Machine-learning estimates, not calculations

Crystal  Space group  System  Method  Result
monoclinic HfO2  P21/c  Li on Hf's site next to Ti on Hf's site  ML-HSE06  binding energy Eb for (Li_Hf–Ti_Hf)[4-] from Li_Hf[3-] + Ti_Hf[-] (positive if bound) -0.47 eV
scandium oxide (Sc₂O₃)  No. 206  V_O-mediated Br_O diffusion, bixbyite, singly negative  ML-r2SCAN  migration barrier 3.38 eV
wurtzite gallium nitride  -  Sn-O pair (Sn_Ga–Oᵢ)  ML-estimated HSE06  binding energy Eb for neutral defects (positive if bound) 0.66 eV
tetragonal rutile tin dioxide  -  Al-Zr pair (Al_Sn–Zr_Sn)  estimated HSE06  binding energy Eb for (Al_Sn–Zr_Sn)[+] from Al_Sn[+] + Zr_Sn[0] (positive if bound) 0.31 eV